Q: What does ML-r2SCAN give for orthorhombic Fr₂Cs₃F₅ [Cmm2, orthorhombic]?
A: The average LO phonon energy is 28.2 meV.